Approximate values from a learned model for real and hypothetical materials (not first-principles results)

* cubic Tl3VS4 (#217): ML-DFT-r2SCAN formation energy per atom -0.74 eV atom⁻¹
* cubic Hg4Se3S (#215), S_i migration, path: the easiest: ML-HSE06 on a learned potential's paths Em 0.35 eV